Compound; Symmetry; System; Functional; γ_surf [J m-2]
Co12Si4Sn2Au3; P31m; (21-30)-oriented surface; ML-r2SCAN; 1.48
AgPH2Se4; P1; (01-1) surface; ML-r2SCAN; 0.12
AcThPO2; P3m1; (01-12)-oriented surface; ML-r2SCAN; 0.88
Sr2AgGe3; Fmmm; (010)-oriented surface; ML-r2SCAN; 0.98
Sr3(SbO4)2; R-3m; (0001)-oriented surface; ML-r2SCAN; 0.65
Fe5AlS8; P3m1; (10-10)-oriented surface; ML-r2SCAN+rVV10; 0.74
Ta2VNiBiO10; R3m; (11-20)-oriented surface; ML-r2SCAN; 0.90
ordered NaAg7Se0.875S0.125; R-3m; (20-25)-oriented surface; ML-r2SCAN+rVV10; 0.89
Ba3GeZn2; Pnma; (101)-oriented surface; ML-r2SCAN; 0.39
Rb3TlAtBr3; P2/c; (011)-oriented surface; ML-r2SCAN; 0.13
CsScS2; R-3m; (0001)-oriented surface; ML-r2SCAN; 0.41
NdScI3; C2/m; (10-1) surface; ML-r2SCAN+rVV10; 0.17
Ga3O3N; Imm2; (110)-oriented surface; ML-r2SCAN; 1.36
Zr5AsPb3; P63/mcm; (11-22)-oriented surface; ML-r2SCAN+rVV10; 1.55
LiZn; Fd-3m; (331)-oriented surface; ML-PBEsol; 0.92
C15H12Cl2N2O2; P-1; (100)-oriented surface; ML-r2SCAN; 0.06